Q: What does ML-DFT (r2SCAN) give for monoclinic Al1 Cu2 Ga1 S3 Se1 (C2)?
A: The energy of formation is -0.78 eV per atom.

Q: What does ML-r2SCAN+U give for orthorhombic K2 O3 Ti1 (Cmcm)?
A: The energy of formation is -2.65 eV per atom.

Task: estimate the ML-r2SCAN+rVV10 result for glassy Ge0.23As0.03Sb0.18Se0.56 (remark: a learned potential made the glass).
Answer: density 4.81 g/cm³

Q: What does ML-DD-RSH-CAM give for O vacancy in MoSeO (P63mc) (remark: further charges may be stable)?
A: The transition level above valence band (0/-1) is 1.07 eV.

Q: What does an ML model of the study of a defect (r2SCAN, against HSE06's band edges, with one trapped carrier's self-interaction removed) give for Si_Al in tetragonal Al1 Bi1 P2 (I-42d) (remark: further charges may be stable)?
A: The defect's formation energy in mid-gap, under the growth that favours it is 0.17 eV.

Q: What does ML-DFT (r2SCAN) give for monoclinic Fe2 O8 Zr3(001) (C2/m) (from the bulk band edges)?
A: The ionization potential is 4.84 eV.

Q: What does an ML model of the study of adsorption in HSE06+D4 (starting from r2SCAN's structures) give for tetragonal Mg3 Ni5 Si2(100) (P4/mbm)?
A: The adsorption energy of H2O by HSE06+D4 is -0.91 eV.

Task: estimate the ML-DFT (r2SCAN) result for cubic Cu1 In1 Pd1 Zn1 (F-43m).
Answer: energy of formation -0.28 eV per atom